At the ML-r²SCAN level, MnV4Ir4Ru3Rh12 [Cm] shows a shear modulus of elasticity of 156 GPa. At the ML-r²SCAN+rVV10 with HSE06 band edges level, the point defect Li$_{Cd}$ in tetragonal Zn$_2$CdMgS$_4$ [I$\bar{4}$2m, tetragonal] (remark: further charges may be stable) shows a transition level ε(0/1−) measured from the VBM of 0.56 eV. According to ML-r²SCAN+rVV10, cubic In$_6$Pt$_4$RhLi$_5$ [F$\bar{4}$3m, cubic] has a formation energy per atom of -0.61 eV/atom. At the ML-r²SCAN level, hexagonal ZrBi$_3$Ag$_3$Te$_8$ [P6$_3$/mmc, hexagonal] (remark: without LO-TO splitting) shows a highest optical phonon frequency at Γ of 171 cm-1. According to ML-r²SCAN+rVV10, amorphous germanium-arsenic-selenium (37 at.% Ge, 28 at.% As and 35 at.% Se) (remark: a learned potential made the glass) has a Young's modulus of elasticity of 32.0 GPa. At the ML-r²SCAN level, orthorhombic Fe$_4$TiAs$_2$C$_2$ [Pmn2$_1$, orthorhombic] shows an estimated band gap of 0.00 eV. According to ML-r²SCAN, orthorhombic Pt$_4$Co$_6$Fe$_9$InY [Pmc2$_1$, orthorhombic] has a shear modulus of elasticity of 60 GPa. At the ML-r²SCAN level, amorphous iron-boron-phosphorus-tellurium (72 at.% Fe, 20 at.% B, 5 at.% P and 3 at.% Te) (remark: a learned potential made the glass) shows a per-atom formation energy of -0.01 eV/atom.